ML-r²SCAN+rVV10 with HSE06 band edges gives Fm-3m KCl(100) on a Fm-3m KI(100) substrate, lattice match 2 a valence offset (film less substrate) of -1.58 eV. ML-r²SCAN+rVV10 with HSE06 band edges predicts that P63/mmc CuAlO2(10-10) on P63/mmc K3As(0001) has a valence offset (film less substrate) of -2.47 eV. ML-r²SCAN+rVV10 with HSE06 band edges predicts that P-3m1 AgScSe2(10-10) on a P63mc ZnO(10-10) substrate, lattice match 3 has a valence offset (film less substrate) of 2.06 eV. ML-r²SCAN+rVV10 with HSE06 band edges gives P4/nmm SmSF(001) on a Pnma Ca2Sn(100) substrate (remark: 4f levels left out) a valence offset (film less substrate) of -2.76 eV. ML-r²SCAN+rVV10 with HSE06 band edges predicts that F-43m GaAs(111)B on an I4/mmm Bi2O2Se(101) substrate has a valence offset (film less substrate) of 1.21 eV. ML-r²SCAN+rVV10 with HSE06 band edges predicts that R-3 CrI3(0001) on a Fm-3m MgO(100) substrate has a valence offset (film less substrate) of 0.41 eV. ML-r²SCAN+rVV10 with HSE06 band edges predicts that C2/m SrBi2O4(100) on an I-42d AgGaTe2(110) substrate has a valence offset (film less substrate) of -1.71 eV. ML-r²SCAN+rVV10 with HSE06 band edges gives P-4m2 InGaSb2(100) [zincblende (110)] on a P63/mmc GaSe(0001) substrate a valence offset (film less substrate) of 1.05 eV.